Estimated by a model fitted to DFT

According to surrogate r2SCAN+rVV10, Re(0001) [P6_3/mmc] on Ba2Bi2O5(100) [P2_1/c] (remark: this method failed a lab check: work of separation) has a work of separation of 1.68 J/m².